AlP(110)/Y6WO12(01-12); ML-r2SCAN+rVV10 (remark: this method failed a lab check); ideal work of separation (W_sep): 1.51 J/m2
RuAl3Se8 (Imm2); ML-r2SCAN+rVV10; E_form: -0.64 eV atom⁻¹
Al27Bi2I30 (P-1); ML-r2SCAN+U; bulk modulus: 11.2 GPa
Au(001)/MgTiO3(10−14); ML-r2SCAN+rVV10 (remark: this method failed a lab check); separation work: 0.72 J/m2
RbEuBi (P4/nmm); ML-DFT-HSE06; ion-clamped dielectric constant: 6.14
Y7BiV8O32 (I-4); ML-DFT-r2SCAN; clamped-ion permittivity ε∞ computed with the r2SCAN functional: 4.78
Nb3Au2 in contact with Ge(110); ML-r2SCAN with HSE06 band edges (remark: this method failed a lab check); n-type Schottky barrier: 0.57 eV
HfNb3N2As2 (P-1); ML-DFT-r2SCAN; Drude plasma energy ħΩ_p: 3.23 eV